Estimates, from a fitted model

Columns: ML-estimated elastic constant c12 [GPa]; ML-estimated thermal conductivity [W/(m K)]; ML-estimated enthalpy of formation [eV/atom]
K5Rb3AgI9 = 6.8 0.55 -1.53